# A fitted model's guesses (not first-principles results)

[ML-r2SCAN+rVV10] MgY3Te4 [Cmmm]: spectral position of the reflectivity minimum = 533 nm